# Values estimated by a neural network for materials that may not exist

1. Th2PdP (space group Cmcm, orthorhombic): ML-r2SCAN meta-GGA Drude plasma frequency 3.35 eV